These notes report only estimates from a machine-learned model of what the named methods would give, not calculations or measurements. Some random noise has been added.

Surrogate DFT-r2SCAN | Mg substituting for Si at the interface between Gd and SiGe(001) (remark: an idealized interface) | segregation energy per dopant atom | about -2.4 eV
For P substituting for Si at the interface of YNi on Si(001) (remark: an idealized interface), surrogate DFT-r2SCAN gives the interfacial segregation energy as about -0.7 eV.
We report the surrogate DFT-r2SCAN best-site segregation energy for an interface between Hf3Si2 (U3Si2 type) and Ge(111) containing a single Pd interstitial (remark: an idealized interface) as -2.0 eV.
Entry for C substituting for Si at the boundary between Si(111) and a film of Ca (fcc) (remark: an idealized interface): surrogate DFT-r2SCAN solute segregation energy (energy with the dopant at its preferred interface site less that with it in the semiconductor) = 0.00 eV.
The surrogate DFT-r2SCAN functional places the segregation energy (energy change on moving the dopant from inside the semiconductor to its most stable interface site) for an interstitial W atom at the Si(001) face beneath a layer of Sn (remark: an idealized interface) at -0.9 eV.
The value we adopt for the surrogate DFT-r2SCAN bulk-to-interface segregation energy of As at a site normally held by Ge at the Ge(001) face beneath a layer of VB (relaxed from COD 2107291) (remark: an idealized interface) is -1.01 eV.
With surrogate DFT-r2SCAN, the dopant segregation energy for interstitial Ru at the boundary between Si(111) and a film of Pd (remark: an idealized interface) is -1.89 eV.
Evaluating the segregation energy (negative when the best interface site is more stable than a site inside the semiconductor) for a single Na interstitial at the interface that Ge(001) forms with a-Lu2O3 (remark: an idealized interface; a learned potential made the glass) with surrogate DFT-r2SCAN gives -2.01 eV.
Within the surrogate DFT-r2SCAN approximation, the interface segregation energy for N on a host lattice site at the interface that Si(110) forms with PdGa5 (remark: an idealized interface) takes the value -2.25 eV.
Method: surrogate DFT-r2SCAN; property: energy of segregation (dopant at the optimal interface site minus dopant in the semiconductor); structure: the C_i defect at the interface between a-Y2O3 and SiGe(001) (remark: an idealized interface; a learned potential made the glass); value: -2.3 eV.
Applied to the ScB2/Si(001) interface with the Ni_i defect (remark: an idealized interface), surrogate DFT-r2SCAN gives the bulk-to-interface segregation energy as -1.8 eV.
The surrogate DFT-r2SCAN data give the interface segregation energy for a substitutional N atom at the interface of Na (bcc) on Si(110) (remark: an idealized interface) as about -2.6 eV.
The surrogate DFT-r2SCAN number for the interfacial segregation energy of interstitial Co at an interface site in the Sn/Si(111) stack (remark: an idealized interface) is -1.2 eV.
